According to ML-r2SCAN + spin-orbit coupling, Ba<sub>5</sub>SiO<sub>4</sub>Cl<sub>6</sub> (space group C2/c) has a conduction spin splitting of 0.0 meV.